SrSi4 (RT): ML-estimated work function = 6.02 eV